amorphous SiO2–HfO2 dielectric stack incorporating a layer of Nb–Sn–O with cation fractions of 50% Nb and 50% Sn by ML-r2SCAN (remark: a learned potential made the glass; this method failed a lab check; the HfO2 is largely crystalline) → threshold shift -0.159 V